Approximate values from a learned model for known or invented materials (not calculations).

[ML-r2SCAN+rVV10] amorphous Se65Ge18Sb17 (remark: a learned potential made the glass): mass density = 4.58 g cm⁻³
[ML-r2SCAN] MgAl2TiN4(110) surface (Pmn21): surface energy = 1.90 J/m^2
[ML-r2SCAN+rVV10] Cd(0001)–single-layer MoSe2 interface: energy per unit area to separate the interface into unrelaxed slabs = 0.47 J/m^2
[ML-HSEsol] Rb4NaSn8TeBr19 (P1): high-frequency dielectric constant = 4.59